Learned estimates of DFT results for possibly hypothetical materials (not simulated directly)

Compound  Space group  Method  Reflectivity below the band gap
hexagonal Ga$_2$(HPO$_3$)$_3$  P6$_3$/m  ML-DFT-HSE06  0.0531